Task: estimate the ML-r2SCAN meta-GGA result for Mo6PdAu (space group Pm-3).
Answer: second-order elastic constant C44 84.1 GPa

Task: estimate the ML-r2SCAN meta-GGA result for AlGa3W4 (space group Pnma).
Answer: cohesive energy of the solid 5.45 eV/atom